Estimates, from a fitted model

# ML-estimated total thermal conductivity [W/(cm K)]; ML-estimated volume per atom [Å³]; ML-estimated compression modulus [GPa]; ML-estimated Debye temperature Θ_D [K]
barium zirconium selenide [Pnma, no. 62] is 0.0087, 27.6, 61, 230
CdSb2Te4 is 0.0072, 31.4, 34.7, 160
K2MoH7C9 is 0.0202, 12.58, 14.5, 280
Ti3Cr2La2O12 is 0.0234, 11.42, 163, 550
K1.9Cs0.1S5 is 0.0117, 26.9, 14.8, 210
Cs0.2Rb0.8Cl is 0.0119, 36.3, 16.7, 160
NdHSe [P-6m2, no. 187] is 0.0366, 18.35, 84, 330
NiHfSb is 0.110, 17.40, 131, 280
Zn0.84Be0.04Mg0.108Hg0.012Se is 0.0280, 22.9, 64, 270
Ce0.95Gd0.05 is 0.081, 33.1, 21.8, 140
Y0.04Al1.96O3 is 0.144, 8.84, 234, 960
Lu6MnS2 [P-62m] is 0.0191, 22.8, 78, 220
Cr1.4CuSn0.6S4 is 0.0139, 18.06, 82, 310
KCsS is 0.0090, 35.8, 18.8, 160
Sm2Ge2IrO9 is 0.0306, 12.67, 150, 410
Y0.04Lu2.96Al5O12 is 0.089, 10.57, 193, 610